Estimates, from a fitted model

# ML-estimated linear thermal expansion coefficient [10⁻⁶ K⁻¹]; ML-estimated modulus of elasticity [GPa]; ML-estimated thermal conductivity κ [W/(m K)]; ML-estimated Debye temperature [K]; ML-estimated melting point [K]
K0.94Ag0.06YW2O8, 10.2, 96, 2.91, 325, 1600
Bi9S5.4Cr0.6O7.5, 13.8, 66, 0.89, 207, 1100
Li5AsCl2 (Immm, no. 71), 28.5, 50, 2.42, 399, 1100
In4GeO4, 7.7, 89, 3.42, 290, 1300
SrLi0.94Ag0.06CrF6, 17.4, 68, 1.82, 377, 1200
Cr0.01Na0.99F, 32.7, 70, 12.1, 484, 1200
TaIrC2, 5.6, 345, 20.5, 396, 2300
NaFeSn2O6, 9.1, 199, 6.0, 518, 1600